Surrogate-model predictions

surrogate HSE06 predicts that substitutional Re on the La site directly beside the Sr-on-La substitution in hexagonal La2O3 has a binding energy for all-neutral constituents of 3.6 eV.
ML-estimated HSE06 predicts that Hf on Ga's site next to interstitial vanadium (V, which isn't a vacancy) in zinc-blende GaAs (F-43m) has a binding energy (positive if they attract) (Fermi level at mid-gap) of -0.07 eV.
estimated HSE06 predicts that C on O's site next to Sn on Hf's site in polar orthorhombic HfO2 (remark: shallow levels aren't counted) has a (+2/-2) level measured from the valence band maximum of 3.13 eV.
ML-predicted HSE06 gives Al replacing a Ga atom next to a Ta atom occupying a Zn site in InGaZnO4 (P2/m) (an ordered alloy) an association energy for Al_Ga(0) + Ta_Zn(+1) → Al_Ga–Ta_Zn(+1) of 0.05 eV.